Crystal & Method & Dipole-induced potential shift at the interface [eV] \\
\hline
trigonal ZrS$_{2}$(0001)/orthorhombic In$_{4}$Te$_{3}$(010) stack & ML-r2SCAN+rVV10 & 0.87 \\
cubic HfO$_{2}$(110)/α-B$_{6}$O(0001) stack & ML-r2SCAN+rVV10 & -2.22 \\
TiO$_{2}$(112) (I4$_{1}$/amd)/orthorhombic Sr$_{2}$PdO$_{3}$(001) stack & ML-r2SCAN+rVV10 & 2.38 \\
cubic BaNbO$_{3}$(100)/cubic InP(110) stack & ML-r2SCAN+rVV10 & -1.99 \\
C-type Dy$_{2}$O$_{3}$(110)/TiO$_{2}$(101) (I4$_{1}$/amd) stack & ML-r2SCAN+rVV10 & -2.09 \\
P-3m1 MgBr2(0001) on F-43m BAs(111)A, fit 3 & ML-r2SCAN+rVV10 & -0.25 \\
orthorhombic Cr$_{3}$C$_{2}$(001)/rhombohedral CaCO$_{3}$(0001) stack & ML-r2SCAN+rVV10 & 1.92 \\
cubic Sc$_{3}$InN(111)/cubic GeTe(100) stack & ML-r2SCAN+rVV10 & -0.04 \\